{"formula": "InAsSe", "sg": "Pm", "xc": "ML-r²SCAN+rVV10", "hole effective mass mh* [m_e]": 0.6}
{"formula": "K3Tl2InO6", "sg": "C2/m", "xc": "ML-DFT-r2SCAN", "hole effective mass mh* [m_e]": 4}
{"formula": "C24H35I2NO5", "sg": "P1", "xc": "ML-r²SCAN+rVV10", "hole effective mass mh* [m_e]": 14}
{"formula": "ScGeNbO6", "sg": "P-1", "xc": "ML-DFT-r2SCAN", "hole effective mass mh* [m_e]": 3}
{"formula": "ZnGd4O7", "sg": "C2/c", "xc": "an ML model of a calculation of effective masses (r²SCAN on HSE06's structure, without spin-orbit coupling)", "direction-averaged hole mass [m_e]": 2.5}
{"formula": "Si10H16Li4N2O10", "sg": "R-3m", "xc": "ML-r²SCAN+rVV10", "hole effective mass mh* [m_e]": 4}
{"formula": "Cs2PtSe2", "sg": "Cmc21", "xc": "ML-DFT-r2SCAN", "hole effective mass mh* [m_e]": 1.7}
{"formula": "CsK2AgBr4", "sg": "Cmcm", "xc": "ML-r²SCAN+rVV10", "hole effective mass mh* [m_e]": 4}
{"formula": "hafnium dinitride (HfN2)", "sg": "P21/c", "xc": "ML-r²SCAN+rVV10", "hole effective mass mh* [m_e]": 0.6}
{"formula": "MnZnOSe", "sg": "Pca21", "xc": "ML-r²SCAN+rVV10", "hole effective mass mh* [m_e]": 1.6}
{"formula": "RbLiCeTe3", "sg": "Pmmm", "xc": "ML-r²SCAN+rVV10", "hole effective mass mh* [m_e]": 1.5}
{"formula": "AgCdBeAlS4", "sg": "Pc", "xc": "ML-r²SCAN+rVV10", "hole effective mass mh* [m_e]": 1.6}
{"formula": "Ca(AsF6)F", "sg": "P-1", "xc": "ML-DFT-r2SCAN", "hole effective mass mh* [m_e]": 11}
{"formula": "Cs3SiTe3", "sg": "C2/m", "xc": "ML-r²SCAN+rVV10", "hole effective mass mh* [m_e]": 1.3}
{"formula": "scandium metaphosphate (ScP3O9)", "sg": "Cc", "xc": "ML-DFT-r2SCAN", "hole effective mass mh* [m_e]": 8}
{"formula": "TaZn4Cd2P3O16", "sg": "Aea2", "xc": "ML-DFT-r2SCAN", "hole effective mass mh* [m_e]": 5}
{"formula": "K2PaBr6", "sg": "P21/c", "xc": "ML-r²SCAN+rVV10", "hole effective mass mh* [m_e]": 45}
{"formula": "ordered LiIn0.5Al0.5S2", "sg": "I-4", "xc": "ML-r²SCAN+rVV10", "hole effective mass mh* [m_e]": 1.5}
{"formula": "K4SeO5", "sg": "P-1", "xc": "ML-DFT-r2SCAN", "hole effective mass mh* [m_e]": 20}
{"formula": "Si11H9ClN4OSe2", "sg": "P-1", "xc": "ML-r²SCAN+rVV10", "hole effective mass mh* [m_e]": 2.6}
{"formula": "C10H6N2O6Re2", "sg": "P21/m", "xc": "ML-r²SCAN+rVV10", "hole effective mass mh* [m_e]": 11}
{"formula": "IrAlCl6", "sg": "C2", "xc": "ML-r²SCAN+U+rVV10", "hole effective mass mh* [m_e]": 2.6}
{"formula": "LiBiSi2O6", "sg": "P-3", "xc": "ML-DFT-r2SCAN", "hole effective mass mh* [m_e]": 2.1}
{"formula": "Rb2CuTaS4", "sg": "Fddd", "xc": "ML-r²SCAN+rVV10", "hole effective mass mh* [m_e]": 2.8}
{"formula": "Ba2Ca(OH)6", "sg": "P21/c", "xc": "ML-DFT-r2SCAN", "hole effective mass mh* [m_e]": 6}
{"formula": "(PCl4)(PF6)", "sg": "P4/n", "xc": "ML-r²SCAN+rVV10", "hole effective mass mh* [m_e]": 8}
{"formula": "AuInSe2", "sg": "I-42m", "xc": "ML-r²SCAN+rVV10", "hole effective mass mh* [m_e]": 0.8}
{"formula": "C5H6LiN3O3", "sg": "P21/c", "xc": "ML-r²SCAN+rVV10", "hole effective mass mh* [m_e]": 9}
{"formula": "Ba2Sr2Mg2SiO12", "sg": "I-4", "xc": "ML-DFT-r2SCAN", "hole effective mass mh* [m_e]": 5}
{"formula": "BaPbS2", "sg": "P4/mmm", "xc": "ML-r²SCAN+rVV10", "hole effective mass mh* [m_e]": 0.22}
{"formula": "KErS2", "sg": "R-3m", "xc": "ML-r²SCAN, averaged at 300 K, over all directions", "direction-averaged hole mass [m_e]": 0.9}
{"formula": "CuZn2AlS4", "sg": "Pmn21", "xc": "ML-r²SCAN, averaged at 300 K, over all directions", "direction-averaged hole mass [m_e]": 1.6}